Estimates for ideal, clean interfaces

Fm-3m CoSi2(110) on Pna21 CdP2(110) was studied in ML-predicted r2SCAN+rVV10 (remark: this method failed a lab check: work of separation), where its work of separation equals 1.5 J/m².
Fm$\bar{3}$m PaN (111) deposited on F$\bar{4}$3m SiC (100) was studied in ML-predicted r2SCAN+rVV10 (remark: this method failed a lab check: work of separation), where its work of separation equals 5.4 J/m².
Pmmn CuTe (001) deposited on I4/mcm W$_{5}$Si$_{3}$ (110) was studied in ML-predicted r2SCAN+rVV10, where its work of separation equals 1.5 J/m².
Fm$\bar{3}$m NiO (100) deposited on Imma Zn$_{2}$SnO$_{4}$ (010) [spinel (110)] was studied in ML-predicted r2SCAN+rVV10, where its work of separation equals 1.6 J/m².
the interface between Sr (111) and wurtzite-structured GaN (10$\bar{1}$0) was studied in ML-predicted r2SCAN+rVV10 (remark: this method failed its lab check), where its work of separation equals 1.7 J/m².
Within ML-predicted r2SCAN+rVV10, P6/mmm BaAg$_{5}$ (0001) deposited on P$\bar{3}$m1 MgBe$_{2}$N$_{2}$ (0001) (remark: this method failed a lab check: work of separation) is found to have a work of separation of 0.9 J/m².
Within ML-predicted r2SCAN+rVV10, I4/mmm Y$_{2}$BiO$_{2}$ (103) deposited on R$\bar{3}$m Sr$_{2}$NI (10$\bar{1}$4) (remark: this method failed a lab check: work of separation) is found to have a work of separation of 1.1 J/m².
Pbca ZnSb(010) on P4/nmm PrOI(001) was studied in ML-predicted r2SCAN+rVV10, where its work of separation equals 0.2 J/m².
Fd-3m TiW(110) [bcc (110)] on P42/mnm RuO2(110) was studied in ML-predicted r2SCAN+rVV10, where its work of separation equals 5.2 J/m².
Within ML-predicted r2SCAN+rVV10, Pm$\bar{3}$m HoHg (111) deposited on R$\bar{3}$m YOF (0001) (remark: this method failed a lab check: work of separation) is found to have a work of separation of 0.9 J/m².
Within ML-predicted r2SCAN+rVV10, P$\bar{3}$m1 Co$_{2}$AlSi$_{2}$ (0001) deposited on I4$_{1}$md NbP (101) is found to have a work of separation of 2.7 J/m².
Within ML-predicted r2SCAN+rVV10, Pm-3m VTc(100) on P21/c HfO2(11-1) (remark: this method failed a lab check: work of separation) is found to have a work of separation of 2.8 J/m².
P4$_{2}$/mnm MgSb$_{2}$O$_{6}$ (100) deposited on P$\bar{3}$m1 BaMg$_{2}$Sb$_{2}$ (10$\bar{1}$1) was studied in ML-predicted r2SCAN+rVV10, where its work of separation equals 1 J/m².
CoAl(110) on NbB(111) (CrB structure) was studied in ML-predicted r2SCAN+rVV10 (remark: this method has passed no lab check, and failed one on pairs that react), where its work of separation equals 4.1 J/m².
Within ML-predicted r2SCAN+rVV10, Pm$\bar{3}$n Mo$_{3}$Ga (100) deposited on Fm$\bar{3}$m SrTe (100) (remark: this method failed a lab check: work of separation) is found to have a work of separation of 1.6 J/m².
R-3m Sb2Te3(0001) on Fm-3m Mg2Si(111) was studied in ML-predicted r2SCAN+rVV10, where its work of separation equals 0.7 J/m².
Pnnm PtGe2(010) on Fm-3m Co2MnGe(100) was studied in ML-predicted r2SCAN+rVV10, where its work of separation equals 3.4 J/m².
P63/mcm Hf5Si3(10-10) on Cmcm SrSn(111) was studied in ML-predicted r2SCAN+rVV10, where its work of separation equals 2.1 J/m².
Within ML-predicted r2SCAN+rVV10, Fm$\bar{3}$m Al (100) deposited on Pm$\bar{3}$m TiTc (110) is found to have a work of separation of 4.1 J/m².
Within ML-predicted r2SCAN+rVV10, P-3m1 Ta2C(01-11) on I4/mcm Pt3Ge(112) is found to have a work of separation of 4.2 J/m².
Fd$\bar{3}$m LaNi$_{2}$ (100) deposited on Pnnm FeAs$_{2}$ (101) was studied in ML-predicted r2SCAN+rVV10 (remark: this method failed a lab check: work of separation), where its work of separation equals 2.6 J/m².
I4/mmm WSi$_{2}$ (101) deposited on R$\bar{3}$m PdCoO$_{2}$ (01$\bar{1}$2) was studied in ML-predicted r2SCAN+rVV10, where its work of separation equals 2.4 J/m².
P$\bar{3}$m1 MgI$_{2}$ (0001) deposited on Fm$\bar{3}$m YN (100) was studied in ML-predicted r2SCAN+rVV10, where its work of separation equals 0.3 J/m².
Within ML-predicted r2SCAN+rVV10, I4/mmm Pt$_{2}$Si (100) deposited on F$\bar{4}$3m InP (100) (remark: this method failed a lab check: work of separation) is found to have a work of separation of 2.2 J/m².
Within ML-predicted r2SCAN+rVV10, P6$_{3}$/mmc Lu (0001) deposited on Fm$\bar{3}$m Li$_{3}$Sb (111) (remark: this method failed a lab check: work of separation) is found to have a work of separation of 1.2 J/m².
Within ML-predicted r2SCAN+rVV10, P4$_{2}$/mnm RuO$_{2}$ (110) deposited on Fd$\bar{3}$m HfMo$_{2}$ (110) is found to have a work of separation of 5.1 J/m².
Within ML-predicted r2SCAN+rVV10, Mg(0001) on ZnO(11−20) (wurtzite structure) (remark: this method failed a lab check: a work of adhesion's change between two substrates) is found to have a work of separation of 1.4 J/m².
Im-3m Fe(110) on Fm-3m ZrO2(110) was studied in ML-predicted r2SCAN+rVV10 (remark: this method failed a lab check: work of separation), where its work of separation equals 1.8 J/m².
Im$\bar{3}$m K (110) deposited on Ia$\bar{3}$ Gd$_{2}$O$_{3}$ (110) was studied in ML-predicted r2SCAN+rVV10 (remark: this method failed a lab check: work of separation), where its work of separation equals 1.3 J/m².
P6$_{3}$/mmc Lu (0001) deposited on P4/nmm HfSiS (001) was studied in ML-predicted r2SCAN+rVV10, where its work of separation equals 2.1 J/m².
Within ML-predicted r2SCAN+rVV10, I4/mmm TiH2(101) on P6/mmm YCu5(10-10) is found to have a work of separation of 1.9 J/m².
P63/mmc Ru(0001) on P-3m1 Ta2C(01-11) was studied in ML-predicted r2SCAN+rVV10, where its work of separation equals 4.9 J/m².